Surrogate-model predictions

According to ML-r2SCAN+rVV10, BiTi8O7(010) on top of TaIrTe4(001) has a work of separation of 0.81 J/m^2.
According to ML-r2SCAN+rVV10, Cmcm ScGe2(010) on Fm-3m Al(111) has a work of separation of 1.94 J/m^2.
According to ML-r2SCAN+rVV10, Au(111) on top of RbLuSe2(10-14) (remark: this method failed a lab check: work of separation) has a work of separation of 0.78 J/m^2.
At the ML-r2SCAN+rVV10 level, CaZn2P2(10-11) on top of Si(100) shows a work of separation of 1.16 J/m^2.